# Surrogate-model predictions for possibly hypothetical materials

We ran ML-HSE06 with spin–orbit coupling on an In$_{0.3125}$Ga$_{0.6875}$As$_{0.3125}$Sb$_{0.6875}$/GaSb heterostructure (substrate: InP(001)) (remark: this method failed a lab check) and found that its hole barrier from In$_{0.3125}$Ga$_{0.6875}$As$_{0.3125}$Sb$_{0.6875}$ into GaSb is -0.1 eV. When an Al$_{0.9375}$Ga$_{0.0625}$As$_{0.125}$P$_{0.875}$/In$_{0.375}$Al$_{0.625}$As heterostructure (substrate: GaAs(001)) is calculated with ML-HSE06 with spin–orbit coupling (remark: this method failed a lab check), the hole barrier from Al$_{0.9375}$Ga$_{0.0625}$As$_{0.125}$P$_{0.875}$ into In$_{0.375}$Al$_{0.625}$As is -0.6 eV. We ran ML-HSE06 with spin–orbit coupling on In0.1875Ga0.8125As/AlSb on GaAs(001) (remark: this method failed a lab check) and found that its hole barrier from In$_{0.1875}$Ga$_{0.8125}$As into AlSb is -0.6 eV. When a Hg$_{0.6875}$Zn$_{0.25}$Cd$_{0.0625}$Te/CdS$_{0.375}$Te$_{0.625}$ heterostructure (substrate: CdTe(001)) is calculated with ML-HSE06 with spin–orbit coupling (remark: this method failed a lab check), the hole barrier from Hg$_{0.6875}$Zn$_{0.25}$Cd$_{0.0625}$Te into CdS$_{0.375}$Te$_{0.625}$ is 0.4 eV. When In0.875Ga0.125P/In0.375Al0.3125Ga0.3125As on In0.5625Ga0.4375As(110) is calculated with ML-HSE06 with spin–orbit coupling (remark: this method failed a lab check), the hole barrier from In$_{0.875}$Ga$_{0.125}$P into In$_{0.375}$Al$_{0.3125}$Ga$_{0.3125}$As is -0.3 eV. When In0.75Ga0.25As/Zn0.9375Mg0.0625S0.1875Se0.8125 on AlP(001) is calculated with ML-HSE06 with spin–orbit coupling (remark: this method failed a lab check), the hole barrier from In$_{0.75}$Ga$_{0.25}$As into Zn$_{0.9375}$Mg$_{0.0625}$S$_{0.1875}$Se$_{0.8125}$ is 1.4 eV. We ran ML-HSE06 with spin–orbit coupling on an In$_{0.625}$Al$_{0.375}$P/Al$_{0.3125}$Ga$_{0.6875}$As heterostructure (substrate: GaAs(110)) (remark: this method failed a lab check) and found that its hole barrier from In$_{0.625}$Al$_{0.375}$P into Al$_{0.3125}$Ga$_{0.6875}$As is -0.4 eV. We ran ML-HSE06 with spin–orbit coupling on a GaSb/In$_{0.25}$Ga$_{0.75}$As$_{0.375}$P$_{0.625}$ heterostructure (substrate: GaSb(110)) (remark: this method failed a lab check) and found that its hole barrier from GaSb into In$_{0.25}$Ga$_{0.75}$As$_{0.375}$P$_{0.625}$ is 0.5 eV. We ran ML-HSE06 with spin–orbit coupling on Al0.625Ga0.375N/In0.125Al0.875N on Al0.75Ga0.25N(0001) (remark: this method failed a lab check) and found that its hole barrier from Al$_{0.625}$Ga$_{0.375}$N into In$_{0.125}$Al$_{0.875}$N is -0.1 eV. We ran ML-HSE06 with spin–orbit coupling on an Al$_{0.9375}$Ga$_{0.0625}$As$_{0.75}$Sb$_{0.25}$/InP heterostructure (substrate: InP(001)) (remark: this method failed a lab check) and found that its hole barrier from Al$_{0.9375}$Ga$_{0.0625}$As$_{0.75}$Sb$_{0.25}$ into InP is 0.3 eV. When In0.0625Al0.9375P/AlAs on GaAs(001) is calculated with ML-HSE06 with spin–orbit coupling (remark: this method failed a lab check), the hole barrier from In$_{0.0625}$Al$_{0.9375}$P into AlAs is -0.3 eV. We ran ML-HSE06 with spin–orbit coupling on In0.5Ga0.5As/Al0.0625Ga0.9375As0.4375Sb0.5625 on InP(001) (remark: this method failed a lab check) and found that its hole barrier from In$_{0.5}$Ga$_{0.5}$As into Al$_{0.0625}$Ga$_{0.9375}$As$_{0.4375}$Sb$_{0.5625}$ is -0.4 eV. When an In$_{0.4375}$Al$_{0.5625}$As$_{0.375}$P$_{0.625}$/In$_{0.1875}$Al$_{0.75}$Ga$_{0.0625}$P heterostructure (substrate: GaAs(001)) is calculated with ML-HSE06 with spin–orbit coupling (remark: this method failed a lab check), the hole barrier from In$_{0.4375}$Al$_{0.5625}$As$_{0.375}$P$_{0.625}$ into In$_{0.1875}$Al$_{0.75}$Ga$_{0.0625}$P is 0.3 eV. When In0.5Ga0.5As0.8125P0.1875/AlSb on InAs(001) is calculated with ML-HSE06 with spin–orbit coupling (remark: this method failed a lab check), the hole barrier from In$_{0.5}$Ga$_{0.5}$As$_{0.8125}$P$_{0.1875}$ into AlSb is -0.1 eV. When an AlAs$_{0.75}$Sb$_{0.25}$/In$_{0.6875}$Ga$_{0.3125}$As$_{0.1875}$P$_{0.8125}$ heterostructure (substrate: InP(110)) is calculated with ML-HSE06 with spin–orbit coupling (remark: this method failed a lab check), the hole barrier from AlAs$_{0.75}$Sb$_{0.25}$ into In$_{0.6875}$Ga$_{0.3125}$As$_{0.1875}$P$_{0.8125}$ is 0.1 eV. We ran ML-HSE06 with spin–orbit coupling on AlP/Hg0.25Mg0.75S on GaAs(110) (remark: this method failed a lab check) and found that its hole barrier from AlP into Hg$_{0.25}$Mg$_{0.75}$S is 1.1 eV. When Mg0.3125Zn0.6875O/Al0.5625Ga0.4375N on GaN(10−10) is calculated with ML-HSE06 with spin–orbit coupling (remark: this method failed a lab check), the hole barrier from Mg$_{0.3125}$Zn$_{0.6875}$O into Al$_{0.5625}$Ga$_{0.4375}$N is 0.1 eV. We ran ML-HSE06 with spin–orbit coupling on a MgSe$_{0.75}$Te$_{0.25}$/GaSb heterostructure (substrate: In$_{0.1875}$Al$_{0.8125}$As(001)) (remark: this method failed a lab check) and found that its hole barrier from MgSe$_{0.75}$Te$_{0.25}$ into GaSb is -2.1 eV. We ran ML-HSE06 with spin–orbit coupling on In0.25Al0.25Ga0.5As0.25Sb0.75/Cd0.1875Mg0.8125S0.125Se0.875 on GaSb(001) (remark: this method failed a lab check) and found that its hole barrier from In$_{0.25}$Al$_{0.25}$Ga$_{0.5}$As$_{0.25}$Sb$_{0.75}$ into Cd$_{0.1875}$Mg$_{0.8125}$S$_{0.125}$Se$_{0.875}$ is 2.0 eV. When InAs0.625P0.375/In0.875Al0.125As0.0625P0.9375 on GaAs(001) is calculated with ML-HSE06 with spin–orbit coupling (remark: this method failed a lab check), the hole barrier from InAs$_{0.625}$P$_{0.375}$ into In$_{0.875}$Al$_{0.125}$As$_{0.0625}$P$_{0.9375}$ is 0.5 eV. We ran ML-HSE06 with spin–orbit coupling on Al0.375Ga0.625As0.4375P0.5625/Al0.25Ga0.75As0.375P0.625 on GaAs(001) (remark: this method failed a lab check) and found that its hole barrier from Al$_{0.375}$Ga$_{0.625}$As$_{0.4375}$P$_{0.5625}$ into Al$_{0.25}$Ga$_{0.75}$As$_{0.375}$P$_{0.625}$ is -0.1 eV. When Al0.5625Ga0.4375As/GaAs0.9375Sb0.0625 on Te(001) is calculated with ML-HSE06 with spin–orbit coupling (remark: this method failed a lab check), the hole barrier from Al$_{0.5625}$Ga$_{0.4375}$As into GaAs$_{0.9375}$Sb$_{0.0625}$ is -0.3 eV. When an Al$_{0.5}$Ga$_{0.5}$Sb/Hg$_{0.25}$Cd$_{0.75}$S heterostructure (substrate: InAs(001)) is calculated with ML-HSE06 with spin–orbit coupling (remark: this method failed a lab check), the hole barrier from Al$_{0.5}$Ga$_{0.5}$Sb into Hg$_{0.25}$Cd$_{0.75}$S is 1.4 eV. We ran ML-HSE06 with spin–orbit coupling on Al0.125Ga0.875As0.625Sb0.375/InP on InP(001) (remark: this method failed a lab check) and found that its hole barrier from Al$_{0.125}$Ga$_{0.875}$As$_{0.625}$Sb$_{0.375}$ into InP is 0.7 eV. We ran ML-HSE06 with spin–orbit coupling on a GaSb/In$_{0.625}$Ga$_{0.375}$As heterostructure (substrate: InP(001)) (remark: this method failed a lab check) and found that its hole barrier from GaSb into In$_{0.625}$Ga$_{0.375}$As is 0.8 eV. When ZnS0.6875Te0.3125/Al0.4375Ga0.5625As on Al0.3125Ga0.6875As(001) is calculated with ML-HSE06 with spin–orbit coupling (remark: this method failed a lab check), the hole barrier from ZnS$_{0.6875}$Te$_{0.3125}$ into Al$_{0.4375}$Ga$_{0.5625}$As is -0.3 eV. We ran ML-HSE06 with spin–orbit coupling on an InAs$_{0.375}$P$_{0.0625}$Sb$_{0.5625}$/GaAs$_{0.125}$Sb$_{0.875}$ heterostructure (substrate: InP(001)) (remark: this method failed a lab check) and found that its hole barrier from InAs$_{0.375}$P$_{0.0625}$Sb$_{0.5625}$ into GaAs$_{0.125}$Sb$_{0.875}$ is 0.0 eV. We ran ML-HSE06 with spin–orbit coupling on Al0.9375Ga0.0625Sb/Al0.3125Ga0.6875Sb on In0.5625Al0.4375As0.3125Sb0.6875(001) (remark: this method failed a lab check) and found that its hole barrier from Al$_{0.9375}$Ga$_{0.0625}$Sb into Al$_{0.3125}$Ga$_{0.6875}$Sb is -0.3 eV. When a MgS/In$_{0.5625}$Al$_{0.25}$Ga$_{0.1875}$As$_{0.8125}$P$_{0.1875}$ heterostructure (substrate: InP(001)) is calculated with ML-HSE06 with spin–orbit coupling (remark: this method failed a lab check), the hole barrier from MgS into In$_{0.5625}$Al$_{0.25}$Ga$_{0.1875}$As$_{0.8125}$P$_{0.1875}$ is -2.1 eV. We ran ML-HSE06 with spin–orbit coupling on In0.5Al0.5P/In0.4375Al0.4375Ga0.125As0.0625P0.9375 on In0.5Ga0.5P(001) (remark: this method failed a lab check) and found that its hole barrier from In$_{0.5}$Al$_{0.5}$P into In$_{0.4375}$Al$_{0.4375}$Ga$_{0.125}$As$_{0.0625}$P$_{0.9375}$ is -0.1 eV. We ran ML-HSE06 with spin–orbit coupling on an In$_{0.3125}$Ga$_{0.6875}$As$_{0.5625}$Sb$_{0.4375}$/GaAs$_{0.4375}$Sb$_{0.5625}$ heterostructure (substrate: Al$_{0.8125}$Ga$_{0.1875}$As(001)) (remark: this method failed a lab check) and found that its hole barrier from In$_{0.3125}$Ga$_{0.6875}$As$_{0.5625}$Sb$_{0.4375}$ into GaAs$_{0.4375}$Sb$_{0.5625}$ is 0.0 eV. We ran ML-HSE06 with spin–orbit coupling on a Zn$_{0.375}$Cd$_{0.625}$Se/In$_{0.3125}$Ga$_{0.6875}$As heterostructure (substrate: InAs$_{0.875}$P$_{0.125}$(001)) (remark: this method failed a lab check) and found that its hole barrier from Zn$_{0.375}$Cd$_{0.625}$Se into In$_{0.3125}$Ga$_{0.6875}$As is -0.9 eV.